Estimated by a model fitted to DFT

Crystal & Method & Remark & Result \\
\hline
KNiF$_3$(100) (Pm$\bar{3}$m)/SrBi$_2$Ta$_2$O$_9$(100) (Cmc2$_1$) junction & ML-estimated r2SCAN+rVV10 & - & work of separation per unit area 1.15 J/m2 \\
Ni$_3$Se$_2$(11$\bar{2}$0) (R32)/Sr(0001) (P6$_3$/mmc) junction & ML-estimated r2SCAN+rVV10 & - & work of separation per unit area 2.05 J/m2 \\
Be(0001) (P6$_3$/mmc)/YCo$_5$(0001) (P6/mmm) junction & ML-estimated r2SCAN+rVV10 & - & work of separation per unit area 4.24 J/m2 \\
P63/mmc NbSe2(0001) on Pnma Ru2Si(001) & ML-estimated r2SCAN+rVV10 & - & work of separation per unit area 1.54 J/m2 \\
Cs(110) (Im$\bar{3}$m)/Ca$_2$Ga$_2$O$_5$(010) (Ima2) junction & ML-estimated r2SCAN+rVV10 & this method failed a lab check: work of separation & work of separation per unit area 0.9 J/m2 \\
Ta(110) on W2B(101) (CuAl2 structure) & ML-estimated r2SCAN+rVV10 & this method has passed no lab check, and failed one on pairs that react & interface separation energy 5.8 J/m2 \\
Fm-3m NaCl(100) on Fm-3m KCl(100) & ML-estimated r2SCAN+rVV10 & - & work of separation per unit area 0.2 J/m2 \\
PtSn(10$\bar{1}$0) (P6$_3$/mmc)/LaOCl(001) (P4/nmm) junction & ML-estimated r2SCAN+rVV10 & this method failed a lab check: work of separation & work of separation per unit area 0.28 J/m2 \\
Fe(110) on ZrC(110) (rock salt structure) & ML-estimated r2SCAN+rVV10 & this method has passed no lab check, and failed one on pairs that react & interface separation energy 4.54 J/m2 \\
NbC(100) (Fm$\bar{3}$m)/Pt$_5$Se$_4$(001) (P2$_1$/c) junction & ML-estimated r2SCAN+rVV10 & - & work of separation per unit area 1.35 J/m2 \\
HfW$_2$(111) (Fd$\bar{3}$m)/W(110) (Im$\bar{3}$m) junction & ML-estimated r2SCAN+rVV10 & - & work of separation per unit area 6.5 J/m2 \\
TaAs(101) (I4$_1$md)/Ti$_2$AlN(0001) (P6$_3$/mmc) junction & ML-estimated r2SCAN+rVV10 & - & work of separation per unit area 4.11 J/m2 \\
SrPd$_2$(100) (Fd$\bar{3}$m)/CaCl$_2$(010) (Pnnm) junction & ML-estimated r2SCAN+rVV10 & this method failed a lab check: work of separation & work of separation per unit area 0.59 J/m2 \\
ZrNi$_3$(10$\bar{1}$0) (P6$_3$/mmc)/Cr$_2$AlC(0001) (P6$_3$/mmc) junction & ML-estimated r2SCAN+rVV10 & - & work of separation per unit area 5.02 J/m2 \\
SrSn(001) (Cmcm)/LaPd$_3$(111) (Pm$\bar{3}$m) junction & ML-estimated r2SCAN+rVV10 & - & work of separation per unit area 1.52 J/m2 \\
V$_2$AlC(0001) (P6$_3$/mmc)/ZnTe(110) (F$\bar{4}$3m) junction & ML-estimated r2SCAN+rVV10 & this method failed a lab check: work of separation & work of separation per unit area 2.34 J/m2 \\
ScF$_3$(110) (Pm$\bar{3}$m)/BaTiO$_3$(100) (P4mm) junction & ML-estimated r2SCAN+rVV10 & - & work of separation per unit area 0.69 J/m2 \\
I4/mcm Ta5Si3(110) on Pmmn CuTe(001) & ML-estimated r2SCAN+rVV10 & - & work of separation per unit area 1.81 J/m2 \\
HfTe$_2$(0001) (P$\bar{3}$m1)/LaOCl(001) (P4/nmm) junction & ML-estimated r2SCAN+rVV10 & this method failed a lab check: work of separation & work of separation per unit area 0.22 J/m2 \\
Yb$_3$Si$_5$(10$\bar{1}$1) (P$\bar{6}$2m)/VNi$_3$(001) (I4/mmm) junction & ML-estimated r2SCAN+rVV10 & - & work of separation per unit area 3.76 J/m2 \\
MoP(0001) (P$\bar{6}$m2)/CaSnO$_3$(100) (Pnma) junction & ML-estimated r2SCAN+rVV10 & this method failed a lab check: work of separation & work of separation per unit area 3.1 J/m2 \\
Fe(110) coating on TiAl-terminated antiperovskite-type Ti$_3$AlN(001) & ML-estimated r2SCAN+rVV10 & this method has passed no lab check, and failed one on pairs that react & interface separation energy 3.71 J/m2 \\
Ti$_2$C(111) (Fd$\bar{3}$m)/Cs(110) (Im$\bar{3}$m) junction & ML-estimated r2SCAN+rVV10 & - & work of separation per unit area 0.88 J/m2 \\
Rh(110) (Fm$\bar{3}$m)/Zr$_5$Si$_3$(0001) (P6$_3$/mcm) junction & ML-estimated r2SCAN+rVV10 & - & work of separation per unit area 5.63 J/m2 \\
Pm-3m HoTl(111) on P63/mmc Mg(10-10) & ML-estimated r2SCAN+rVV10 & - & work of separation per unit area 1.57 J/m2 \\
Rh(001) coating on C-terminated ζ-Fe2N-type W$_2$C(110) & ML-estimated r2SCAN+rVV10 & this method has passed no lab check, and failed one on pairs that react & interface separation energy 4.32 J/m2 \\
Fm-3m NbC(100)/P4/mmm K2PtCl4(001) interface & ML-estimated r2SCAN+rVV10 & this method failed a lab check: work of separation & work of separation per unit area 0.29 J/m2 \\
Ag$_2$BaS$_2$(10$\bar{1}$1) (P$\bar{3}$m1)/CsF(100) (Fm$\bar{3}$m) junction & ML-estimated r2SCAN+rVV10 & - & work of separation per unit area 0.48 J/m2 \\
ScPt$_3$(100) (Pm$\bar{3}$m)/HfB$_2$(0001) (P6/mmm) junction & ML-estimated r2SCAN+rVV10 & - & work of separation per unit area 6.4 J/m2 \\
Pm-3m TbMg(111) on P63/mmc Re(10-10) & ML-estimated r2SCAN+rVV10 & - & work of separation per unit area 3.57 J/m2 \\
P6/mmm NbB2(11-20) on Cmcm TaB(010) & ML-estimated r2SCAN+rVV10 & - & work of separation per unit area 5.28 J/m2 \\
P4/nmm BiOCl(001) on Fd-3m Ge(110) & ML-estimated r2SCAN+rVV10 & - & work of separation per unit area 0.28 J/m2 \\